LaB (space group Cmcm) was studied in ML-DFT (r2SCAN), where its electron-phonon resistivity at 300 K equals 41.8 μΩ cm.
Within ML-DFT-PBEsol, Cs3Cd7 (space group Cmmm) is found to have an electron-phonon resistivity at 300 K of 96 μΩ cm.
B1 Hg1 Pd4 Zr12 (space group I4/mmm, tetragonal) was studied in ML-DFT (r2SCAN), where its electron-phonon resistivity at 300 K equals 94 μΩ cm.
Cr4 Ge1 Se3 (space group Cmmm, orthorhombic) was studied in ML-DFT (r2SCAN), where its electron-phonon resistivity at 300 K equals 68 μΩ cm.
Sr2PtGa3 (space group Cm) was studied in ML-DFT-PBEsol, where its electron-phonon resistivity at 300 K equals 42.1 μΩ cm.
NiIr2 (space group Immm) was studied in ML-DFT (r2SCAN), where its electron-phonon resistivity at 300 K equals 11.3 μΩ cm.
La3 N1 Si1 (space group P4/mbm, tetragonal) was studied in ML-DFT (r2SCAN), where its electron-phonon resistivity at 300 K equals 92 μΩ cm.
Within ML-DFT-PBEsol, BaGe2 (space group P-3m1) is found to have an electron-phonon resistivity at 300 K of 50 μΩ cm.